* MgBeTe2 (space group P3m1), (11-20) surface: ML-r2SCAN+rVV10 ionization potential 5.6 eV